Estimates, from a fitted model

Each compound, then its ML-estimated volume per atom [Å³]
KGa(CN)4 21.4
Zn₂TeP₄ 20.9
K₂S₃C 26.3
Ca₀.₉₆Sr₀.₀₄MgV₂O₇ 12.71
PrNiGe₃ 18.49
K2ZrPbSe4 29.0
Eu₂NiO₄ 12.73
Ba₃La₂TeO₉ 16.54
BaH₄C₆O₂F₃ 11.31
Nd₂CoB₁₀ 10.08
DyH₂O₂F 9.73
cubic LiSbMoO₆ (Fd3̄m, #227) 11.32
SmSiClO₃ 14.96
Cr2Pd7Cl6 18.91
KAgH6C6N4 12.32
Cd₆Cl₂CoH₆O₇ 12.74